1. amorphous Si20Te49Se31: ML-r²SCAN+D3 (remark: a learned potential made the glass) formation energy -0.10 eV/atom
2. non-crystalline Sn–Si–Sb (26 at.% Sn, 9 at.% Si and 65 at.% Sb): ML-r²SCAN+D3 (remark: a learned potential made the glass) formation energy -0.06 eV/atom